Output of a DFT surrogate for materials that may not exist (not calculations):

ML-r2SCAN meta-GGA run on ZrRu/AlP(110) contact finished: γ_int = 0.8 J/m²
ML-r2SCAN meta-GGA run on CoSn₂/Ge(110) contact finished: γ_int = 0.7 J/m²
ML-r2SCAN meta-GGA run on ScSb on AlGaSb2(110) finished: γ_int = 0.6 J/m²
ML-r2SCAN meta-GGA run on YNi₃/Si(001) contact, with Y segregation finished: γ_int = -0.6 J/m²
ML-r2SCAN meta-GGA run on ScPd/Si(111) contact finished: γ_int = 0.1 J/m²
ML-r2SCAN meta-GGA run on V2Ga5 on AlGaAs2(001) finished: γ_int = 1.1 J/m²
ML-r2SCAN meta-GGA run on ScSi/InGaAs₂(001) contact finished: γ_int = -0.3 J/m²
ML-r2SCAN meta-GGA run on V₃Si/GaAs(110) contact finished: γ_int = 1.0 J/m²
ML-r2SCAN meta-GGA run on LaZn/GaN(0001) contact finished: γ_int = 0.3 J/m²
ML-r2SCAN meta-GGA run on NbS/H-terminated diamond(111) contact finished: γ_int = -0.5 J/m²
ML-r2SCAN meta-GGA run on ZrNi/AlGaAs₂(001) contact finished: γ_int = 0.0 J/m²
ML-r2SCAN meta-GGA run on ZrMo₂/AlGaAs₂(110) contact finished: γ_int = 0.3 J/m²
ML-r2SCAN meta-GGA run on YSe/Ga₂AsP(110) contact finished: γ_int = 0.1 J/m²
ML-r2SCAN meta-GGA run on LaPd₃/AlN(101̄0) contact finished: γ_int = 1.6 J/m²
ML-r2SCAN meta-GGA run on ErSi/β-Ga₂O₃(001) contact finished: γ_int = -3.5 J/m²
ML-r2SCAN meta-GGA run on Mg/β-Ga₂O₃(2̄01) contact finished: γ_int = -5.6 J/m²
ML-r2SCAN meta-GGA run on VB₂/CdSe(0001) contact finished: γ_int = 1.4 J/m²
ML-r2SCAN meta-GGA run on Hf₂Si/GaAs(001) contact finished: γ_int = 0.5 J/m²
ML-r2SCAN meta-GGA run on NbSn₂/AlP(001) contact finished: γ_int = 1.1 J/m²
ML-r2SCAN meta-GGA run on Hf₅Ga₃/GaSb(001) contact finished: γ_int = 0.5 J/m²
ML-r2SCAN meta-GGA run on GdB₂/F-terminated diamond(001) contact finished: γ_int = -2.8 J/m²
ML-r2SCAN meta-GGA run on Eu/InAlP₂(001) contact finished: γ_int = -2.6 J/m²
ML-r2SCAN meta-GGA run on ScAs on AlN(10-10) finished: γ_int = 2.1 J/m²
ML-r2SCAN meta-GGA run on YRh5 on 6H-SiC(000-1) finished: γ_int = -0.5 J/m²
ML-r2SCAN meta-GGA run on Pd₅In₃/AlSb(001) contact finished: γ_int = 0.3 J/m²
ML-r2SCAN meta-GGA run on Mo₅Si₃/ZnO(0001̄) contact finished: γ_int = 0.7 J/m²
ML-r2SCAN meta-GGA run on ZrPt₃/α-Ga₂O₃(0001) contact finished: γ_int = 0.6 J/m²
ML-r2SCAN meta-GGA run on Zr5Pb3 on H-terminated diamond(110) finished: γ_int = 0.1 J/m²
ML-r2SCAN meta-GGA run on Pd3Pb on GaN(000-1) finished: γ_int = 1.2 J/m²
ML-r2SCAN meta-GGA run on Mo₂B/InAs(001) contact finished: γ_int = 1.5 J/m²
ML-r2SCAN meta-GGA run on YIn/GaAs(001) contact finished: γ_int = -1.1 J/m²
ML-r2SCAN meta-GGA run on Ca₅Ge₃/AlP(110) contact finished: γ_int = 0.1 J/m²